## ZnB2O4(011) surface in P21/c, #14
ML-r²SCAN+rVV10 results
E_vac − E_VBM: 7.12 eV

## ScF3 (110) with an Ag2SiS3 (10-1) overlayer
ML-r²SCAN+rVV10 results
remark: this method failed a lab check
work of separation (WoS): 0.47 J/m2

## MgAl2SiC3 in Pbca, #61, V_C defect, in the growth that favours it most
ML-r²SCAN with HSE06 band edges results
remark: further charges may be stable
E_form (EF at midgap): 2.22 eV

## Hf3TiSi8Se18S6 in P-1, #2, Nb_Ti defect
an ML model of the study of a defect (r²SCAN, against HSE06's band edges, with one trapped carrier's self-interaction removed) results
remark: further charges may be stable
defect formation energy for a midgap Fermi level, minimized over the allowed atomic chemical potentials: 0.63 eV